# Machine-learning estimates for real and hypothetical materials (not calculations)

Calculations on the tantalum–aluminum anti-site defect pair in Al5Ta2O12 in No. 2 (charge: 0) with ML-r2SCAN yield a formation energy of a pair of neighbouring anti-site defects of 0.72 eV.

Calculations on Ca2BeTi2O7 in No. 19 with ML-r2SCAN yield a static dielectric constant ε0 of 34.0.